Calculated results with some random noise added

## ferroelectric orthorhombic hafnium(IV) oxide, Ta replacing Hf paired with N replacing O (TaHf–NO)
approximate HSE06 results
remark: some electrons of N_O–Ta_Hf(-6) may be the host's own; N_O–Ta_Hf(-6) may not be converged; some electrons of Ta_Hf(-5) may be the host's own; Ta_Hf(-5) may not be converged
E_bind (positive if bound) for (N_O-Ta_Hf)′′′′′′ formed from N_O′ + Ta_Hf′′′′′: -0.57 eV

## aluminium nitride (AlN), Zr replacing Al paired with Hf replacing Al (ZrAl–HfAl)
approximate HSE06 results
E_bind (positive if bound) for Fermi level in the middle of the gap: -0.66 eV

## θ-aluminum(III) oxide in C2/m, monoclinic, interstitial Mg (Mg_i) diffusion, q=+2
approximate r²SCAN results
migration barrier along [0 1 0]: 0.72 eV

## α-quartz silicon(IV) oxide in P3221, trigonal, interstitial H (H_i) diffusion, q=-1
approximate HSE06 results
migration barrier along [0 0 1]: 0.42 eV